Estimates, from a fitted model

ML-estimated bandgap [eV]
AgBiSF₂ = 1.92
Ba₂As₁.₅₇Sb₀.₄₃S₅ = 2.00
Pb0.68Sn0.32Se = 0.08
Sr₂CuCrO₆ = 1.21
SrAgPSe4 = 2.29
ZnP₄S₇ = 2.69
BiSCl₀.₂I₀.₈ = 1.57
Mn₀.₃TePb₀.₇ = 0.51
ZnGa₂Hg₄S₈ = 2.03
PrCSbO₆ = 4.50
KCu₂O₂ [Pnma, orthorhombic] = 2.09
K₀.₉₅Na₀.₀₅N₃H₈ = 4.19
CuS₂N₂O₂ = 2.14
Na₃Sb₀.₇₅P₀.₂₅Se₃ = 2.21
Cs₃Y₂Pd₆Br₂₁ = 1.90
Cu(YO₃)₂ = 1.72